Estimates, from a fitted model

# ML-estimated modulus of elasticity [GPa]; ML-estimated Debye characteristic temperature [kelvin]; ML-estimated highest zone-centre phonon frequency [cm^-1]; ML-estimated thermal conductivity [W/(cm K)]
Ga0.99Zr0.01As = 110 338 275 0.249
Zr2SnO = 130 284 442 0.148
ZrSi0.192C0.768 = 320 623 634 0.254
Zr0.17Ta0.83C = 509 609 675 0.392
KCdAs = 47 217 185 0.0252
γ1-Ga4Cu9 = 140 360 261 0.73
Ga6O = 90 300 461 0.0329
Ta0.1V0.9C (Fm-3m, no. 225) = 460 872 732 0.268